K5PaSiGeSe9 [C2/c] | ML-r²SCAN+rVV10 | mean lattice thermal conductivity with one isotope of each element at 300 K by the Boltzmann equation in r2SCAN: 0.41 W/(m K)
GeSe (100) deposited on trigonal Pr$_{2}$O$_{3}$ (0001) | ML-r²SCAN+rVV10 (remark: this method failed a lab check) | work of separation: 0.57 J/m²
(100)-oriented HfP$_{2}$Sc surface [I4$_{1}$/amd] | ML-r2SCAN | work function: 3.66 eV
a-Bi$_{11}$As$_{5}$Te$_{8}$Se$_{76}$ | ML-r²SCAN+rVV10 (remark: a learned potential made the glass) | formation energy: 0.01 eV/atom
monolayer MoS2 on In(101) | ML-r²SCAN+rVV10 with HSE06 band edges (remark: this method failed a lab check) | electron barrier: 0.24 eV
Lu$_{6}$MoO$_{12}$ [R$\bar{3}$] | ML-r2SCAN | static dielectric constant: 30.6
a-Ge$_{21}$Si$_{5}$P$_{74}$ | ML-r2SCAN (remark: a learned potential made the glass) | static dielectric constant: 11.9
CrCu$_{2}$O$_{12}$Ta$_{2}$Ti [P3] | ML-HSE06 | static dielectric constant: 35.6